# Values estimated by a neural network for real and hypothetical materials

ML-r2SCAN run on GaO₄Pa (P2/c), (111) surface finished: ionization energy = 6.99 eV
ML-r2SCAN run on ordered Ba₁.₅Sr₀.₅Si (Ibam) finished: mean electron mass = 0.266 m_e
ML-HSE06 run on BaTiO3 (Pnma), Ba on Ti's site (remark: further charges may be stable) finished: transition level above valence band (0/-1) = 1.01 eV
ML-r2SCAN with HSE06's shift run on amorphous Y₀.₅₃Hf₀.₃₄Al₀.₀₇Si₀.₀₆O₀.₉₆N₀.₄₉ (remark: a learned potential made the glass; this method failed a lab check) finished: predicted Tauc gap = 3.68 eV